Estimates, from a fitted model

For each compound: ML-estimated high-frequency dielectric constant; ML-estimated Debye temperature θ_D [K]; ML-estimated nanoindentation hardness [HV]; ML-estimated bulk modulus B [GPa]; ML-estimated bandgap [eV]
Cd0.99Mn0.01As2 is 12, 211, 306, 43.9, 1.03
Y2CoO4 is 4.0, 460, 888, 150, 2.99
Y2PtF10 is 2.3, 299, 374, 46.5, 3.50
SnSb2Se6 is 14, 173, 103, 30.9, 0.99
ErGa2Co7O15 is 6.0, 544, 1435, 223, 1.77
MnClN is 4.3, 275, 252, 32.9, 3.27
Li0.96K0.04Br is 3.1, 251, 25.1, 25.4, 7.35
Li3DyAs2 is 10, 365, 404, 53, 0.97